At the ML-r2SCAN+U level, MgCoAlO4 in P4122 shows a distance to the next valence band of its spin of 0.00 eV.

At the ML-DFT (r2SCAN) level, Y2U3Co8Si5Ni8 in Pmm2 shows an elastic constant (C13) of 111 GPa.

According to ML-DFT (r2SCAN), Zr3Co8Cu in R-3m has a lowest plasmon of 14 eV.

At the ML-DFT (r2SCAN) level, Y7Sc14AlFe7 in Pm shows a lowest plasma frequency of 0.8 eV.